A fitted model's guesses for real and hypothetical materials (not calculations):

SrLaSi₄Ir₄ (space group I4mm, No. 107) by ML-r²SCAN → bulk modulus 136 GPa
Co₁₅Pt₅Rh₁₂ (space group C2/m, No. 12) by ML-r²SCAN → shear modulus 98 GPa
Cs₈InGePb₆ (space group I4mm, No. 107) by ML-r2SCAN+rVV10 → hole mass 1.63 m_e
K(110) in contact with LaAlO₃(10−14) by ML-r2SCAN+rVV10 with HSE06 band edges → electron barrier 0.49 eV
K₂Ta₄O₁₁ (space group P3m1, No. 156) by ML-r²SCAN → mean lattice thermal conductivity with one isotope of each element at 300 K by the Boltzmann equation in r2SCAN 2.01 W/(m K)
Cu₂₁Mn₃Si₃O₁₂(AsO₄)₅ (space group P1, No. 1) by ML-r²SCAN → bulk modulus 83 GPa
Si-Al-B-O-N glass (cation ratio Si:Al:B = 75:19:6, N/(N+O) = 0.43) by ML-r2SCAN+rVV10 (remark: a learned potential made the glass) → formation energy -2.07 eV/atom
film of AuCu₃ on Si(110), with S segregated at the interface by ML-r²SCAN → interface energy 0.63 J/m²